Surrogate-model predictions

formula  space group  case  functional  remark  result
cubic yttrium(III) oxide  -  N–Sn defect pair (Nᵢ–Sn_Y)  ML-predicted HSE06  -  E_bind (EF at the CBM, > 0 is attractive) -0.48 eV
HfZrO4  Pc  Mg on Hf's site next to S on O's site, an ordered alloy  estimated HSE06  -  E_bind ((Mg_Hf–S_O)⁰ from Mg_Hf²⁻ + S_O²⁺, > 0 is attractive) 1.7 eV
cubic scandium(III) oxide  -  Co–Sn defect pair (Coᵢ–Sn_Sc)  ML-HSE06  -  E_bind ((Sn_Sc–Coᵢ)³⁺ from Sn_Sc⁺ + Coᵢ²⁺, > 0 is attractive) -0.5 eV
4H-silicon carbide  -  As interstitial migration, q = +1  estimated HSE06  -  migration barrier 2.45 eV
wurtzite zinc(II) oxide  P6₃mc  Zn–Ta defect pair (Znᵢ–Ta_Zn)  ML-HSE06  shallow levels aren't counted  trap level Et − Ev (3+/4+) 1.3 eV
wurtzite gallium(III) nitride  -  vacancy–In defect pair (V_Ga–In_Ga)  estimated HSE06  -  E_bind ((In_Ga–V_Ga)²⁻ from In_Ga⁰ + V_Ga²⁻, > 0 is attractive) 0.12 eV
tetragonal SrTiO3  I4/mcm  F on O's site next to interstitial F  ML-HSE06  shallow levels aren't counted  trap level Et − Ev (0/+) 0.55 eV
zinc-blende gallium(III) phosphide  F-43m  Be–As defect pair (Be_Ga–As_Ga)  ML-estimated HSE06  shallow levels aren't counted  trap depth Ec − Et (-/0) 0.73 eV
rutile titania  P4₂/mnm  Ta–Li defect pair (Ta_Ti–Li_Ti)  ML-estimated HSE06  shallow levels aren't counted  trap level Et − Ev (0/+) 0.28 eV
cubic gallium(III) arsenide  -  Cd–Ag defect pair (Cd_Ga–Ag_Ga)  ML-estimated HSE06  -  E_bind ((Ag_Ga–Cd_Ga)⁻ from Ag_Ga⁰ + Cd_Ga⁻, > 0 is attractive) 0.06 eV
zinc-blende CdTe  F-43m  Br on Te's site next to interstitial Li  surrogate HSE06  -  E_bind (neutral defects, > 0 is attractive) -0.04 eV
hexagonal La2O3  P-3m1  Al on La's site next to Cl on O's site  ML-predicted HSE06  -  E_bind ((Al_La–Cl_O)⁻ from Al_La⁻ + Cl_O⁰, > 0 is attractive) 0.91 eV
rutile SnO2  P42/mnm  Nb on Sn's site next to interstitial Co  surrogate HSE06  -  E_bind (neutral defects, > 0 is attractive) -0.27 eV
alpha-calcium fluoride  -  vacancy–Si defect pair (V_F–Si_Ca)  ML-estimated HSE06  -  E_bind ((Si_Ca–V_F)²⁻ from Si_Ca²⁻ + V_F⁰, > 0 is attractive) 1.56 eV
cubic diamond (carbon)  -  Sc–Be defect pair (Sc_C–Be_C)  ML-HSE06  shallow levels aren't counted  trap level Et − Ev (2-/-) 4.97 eV
α-aluminium oxide  R-3c  S–F defect pair (S_O–F_O)  ML-HSE06  shallow levels aren't counted  trap level Et − Ev (-/+) 7.26 eV
alpha-quartz silicon dioxide  P3₂21  vacancy–Fe defect pair (V_Si–Fe_Si)  surrogate HSE06  shallow levels aren't counted  trap level Et − Ev (4-/3-) 6.18 eV
β-silicon nitride  P6₃/m  vacancy–Be defect pair (V_N–Be_Si)  ML-predicted HSE06  shallow levels aren't counted  trap level Et − Ev (3-/2-) 5.07 eV
HfSiO4  I41/amd  As migration by the vacancy mechanism, zircon-type, on O's site, paired with a vacancy of O, charge +1  estimated HSE06  -  migration barrier 2.88 eV
monoclinic zirconium oxide  P2₁/c  Te–Ta defect pair (Te_O–Ta_Zr)  ML-predicted HSE06  -  E_bind ((Ta_Zr–Te_O)²⁻ from Ta_Zr⁰ + Te_O²⁻, > 0 is attractive) 0.82 eV
molybdenite (molybdenum(IV) sulfide)  P6₃/mmc  Zn–C defect pair (Zn_Mo–C_S)  surrogate HSE06  -  E_bind ((C_S–Zn_Mo)²⁻ from C_S⁰ + Zn_Mo²⁻, > 0 is attractive) 0.48 eV
diamond-cubic germanium  -  Cl–C defect pair (Clᵢ–Cᵢ)  ML-HSE06  -  E_bind ((Cᵢ–Clᵢ)⁰ from Cᵢ⁰ + Clᵢ⁰, > 0 is attractive) 1.58 eV
diamond cubic Si  Fd-3m  Pd on Si's site next to Se on Si's site  ML-predicted HSE06  -  E_bind ((Pd_Si–Se_Si)²⁺ from Pd_Si⁰ + Se_Si²⁺, > 0 is attractive) 1.06 eV
quartz-type germanium oxide  -  Cr–Hf defect pair (Crᵢ–Hf_Ge)  ML-HSE06  -  E_bind (Fermi level at the host's own trapped hole's level, > 0 is attractive) 0.17 eV
zirconium orthosilicate  I4₁/amd  vacancy–Zn defect pair (V_Si–Zn_Si)  estimated HSE06  -  E_bind ((Zn_Si–V_Si)³⁻ from Zn_Si²⁻ + V_Si⁻, > 0 is attractive) -0.16 eV
rhombohedral lanthanum aluminum oxide  R-3c  Si–Se defect pair (Si_La–Se_O)  ML-HSE06  -  E_bind (EF at the VBM, > 0 is attractive) 1.08 eV
2H-WS2  P63/mmc  Ag on W's site next to O on S's site  ML-predicted HSE06  shallow levels aren't counted  trap level Et − Ev (-/0) 0.36 eV
bixbyite In2O3  Ia-3  Hf on In's site next to Si on O's site  estimated HSE06  shallow levels aren't counted  trap level Et − Ev (+/3+) 1.75 eV
zinc-blende ZnSe  F-43m  Ca on Zn's site next to Na on Zn's site  ML-estimated HSE06  -  E_bind ((Ca_Zn–Na_Zn)⁻ from Ca_Zn⁰ + Na_Zn⁻, > 0 is attractive) -0.04 eV
beta-Ga2O3  C2/m  C on O's site next to interstitial Cu  ML-HSE06  -  E_bind (neutral defects, > 0 is attractive) 1.61 eV
2H-WSe2  P63/mmc  Te on Se's site next to interstitial Cr  estimated HSE06  shallow levels aren't counted  trap level Et − Ev (0/+) 1.3 eV
monoclinic hafnium dioxide  -  vacancy–Lu defect pair (V_Hf–Lu_Hf)  estimated HSE06  shallow levels aren't counted  trap depth Ec − Et (5-/3-) 3.3 eV